# Machine-learning estimates

HfTaB3(010) (Cmmm) was studied in ML-r²SCAN, where its E_surf equals 3.5 J m-2.